Machine-learning estimates, not calculations

Diffusion of Ga-site Lu via Ga vacancies in gallium(III) arsenide (space group No. 216) (zinc-blende, 3- charge state) was studied in ML-hybrid DFT (HSE06), where its migration barrier equals 2.27 eV. Within estimated hybrid DFT (HSE06), interstitial C diffusion in germanium (space group No. 227) (diamond-cubic, 2+ charge state) is found to have a migration barrier of 0.74 eV. Within ML-predicted DFT (r2SCAN), interstitial Cl diffusion in magnesia (space group No. 225) (rock-salt, 1+ charge state) is found to have a migration barrier of 1.38 eV. Within ML-predicted DFT (r2SCAN), interstitial Ta diffusion in gallium(III) oxide (space group No. 12) (β-phase, 1+ charge state) is found to have a migration barrier of 1.23 eV.